# Neural-network predictions for materials that may not exist (not calculations)

Mg4TeSe3 (space group Cmcm) was studied in ML-r2SCAN meta-GGA, where its hole mass equals 0.93 m_e.
PtTiS4 (space group C2/m) was studied in ML-r2SCAN+rVV10, where its hole mass equals 0.76 m_e.